Surrogate-model predictions for possibly hypothetical materials:

We ran ML-RPBE on LiMnGe(20-21) [P6_3/mmc] and found that its OH adsorption energy (RPBE) is -1.0 eV. When GaAgB2S5(001) [P4/mmm] is calculated with ML-DFT (r2SCAN), the HCOO adsorption energy (r2SCAN) is -0.2 eV. When YAu7(111) [Fm-3m] is calculated with ML-RPBE, the DFT (RPBE) adsorption energy for O* is 0.9 eV. We ran an ML model of the study of adsorption in HSE06+D4 (starting from r²SCAN's structures) on ScAg4Sn(11-21) [P6/mmm] and found that its H adsorption energy (HSE06+D4) is -0.4 eV. When Cu2BeSnTe4(123) [I-4] is calculated with an ML model of the study of adsorption in HSE06+D4 (starting from r²SCAN's structures), the E_ads of CO (HSE06+D4) is -0.9 eV. We ran ML-RPBE on MgHfZr4N6(100) [Cmmm] and found that its DFT (RPBE) adsorption energy for H* is -0.2 eV. When InGaSb2(112) [P-4m2] is calculated with ML-RPBE, the DFT (RPBE) adsorption energy for S* is 0.0 eV. We ran ML-DFT (r2SCAN) on LaCo2P2(001) [I4/mmm] and found that its H2O adsorption energy (r2SCAN) is -0.9 eV. We ran ML-RPBE on ScIr2Ga(111) [Fm-3m] and found that its CH3 adsorption energy (RPBE) is 0.4 eV. We ran ML-RPBE on the (0001) surface of Ti4SnS8 [R-3m] and found that its DFT (RPBE) adsorption energy for H* is 0.5 eV. When Sr4Sn2N(100) [I4_1/amd] is calculated with ML-RPBE, the CO adsorption energy (RPBE) is -1.0 eV. We ran an ML model of the study of adsorption in HSE06 (starting from r²SCAN's structures) on a (010)-oriented surface of nickel monophosphide (NiP) [Cmcm] and found that its ΔE_H* (HSE06) is -0.3 eV. We ran ML-DFT (r2SCAN) on the (101) surface of YZr6Sc2Al9C15 [P21/m] and found that its CH3 adsorption energy (r2SCAN) is -0.3 eV. We ran an ML model of the study of adsorption in HSE06+D4 (starting from r²SCAN's structures) on Sr10Ni3Ag10Rh2(10-12) [P-31c] and found that its H adsorption energy (HSE06+D4) is -0.8 eV. When Mg9PtAu8Si5Ge4(100) [I-4m2] is calculated with ML-RPBE, the DFT (RPBE) adsorption energy for S* is -1.2 eV. We ran ML-RPBE on Ho3Fe3O8(112) [P-31m] and found that its OH adsorption energy (RPBE) is -0.9 eV. We ran ML-DFT (r2SCAN) on Zr5NbRh4(001) [P4/mmm] and found that its CO adsorption energy (r2SCAN) is -3.1 eV. We ran an ML model of the study of adsorption in HSE06+D4 (starting from r²SCAN's structures) on MgZnAl2(111) [P4/mmm] and found that its E_ads of OH (HSE06+D4) is -1.3 eV. We ran ML-RPBE on the (20-1) surface of Ga4RhO8 [C2/m] and found that its CO adsorption energy (RPBE) is -0.8 eV. When Mg3GaP(100) [Pm-3m] is calculated with an ML model of the study of adsorption in HSE06 (starting from r²SCAN's structures), the ΔE_S* (HSE06) is -1.7 eV. When CuPtSe4(110) [P2/m] is calculated with ML-DFT (r2SCAN), the HCOO adsorption energy (r2SCAN) is -0.5 eV. When a (120)-oriented surface of zinc silicon nitride (ZnSiN2) [Pna2_1] is calculated with ML-RPBE, the CO adsorption energy (RPBE) is -0.8 eV. When the (110) surface of Y2RhZn [P21/m] is calculated with an ML model of the study of adsorption in HSE06 (starting from r²SCAN's structures), the ΔE_H* (HSE06) is -0.8 eV. We ran ML-RPBE on Al2Si2O7(010) [Fdd2] and found that its DFT (RPBE) adsorption energy for C* is 4.6 eV. When the (100) surface of Rb2ZrAs2 [P42/mcm] is calculated with ML-DFT (r2SCAN), the NH3 adsorption energy (r2SCAN) is -0.6 eV. When ScNb2CN2(0001) [P-3m1] is calculated with ML-DFT (r2SCAN), the r²SCAN adsorption energy of H is -1.1 eV. We ran ML-DFT (r2SCAN) on SrGe6(21-34) [R-3m] and found that its r²SCAN adsorption energy of O is -0.8 eV. We ran ML-DFT (r2SCAN) on Th5AsSe4(001) [I4/m] and found that its r²SCAN adsorption energy of O is -2.0 eV. We ran an ML model of the study of adsorption in HSE06 (starting from r²SCAN's structures) on the (11-20) surface of Ca4Zr5P2C2N2 [R3m] and found that its adsorption energy E_ads of OH calculated with the HSE06 hybrid functional is -2.7 eV. When AuZnSc(100) [F-43m] is calculated with ML-RPBE, the DFT (RPBE) adsorption energy for N* is -1.0 eV. When NiBi2Te3Ru4Se(0001) [P3m1] is calculated with ML-RPBE, the DFT (RPBE) adsorption energy for O* is 1.2 eV. When a (01-12)-oriented surface of lutetium oxide (Lu2O3) [R-3c] is calculated with an ML model of the study of adsorption in HSE06+D4 (starting from r²SCAN's structures), the E_ads of CO (HSE06+D4) is -0.6 eV.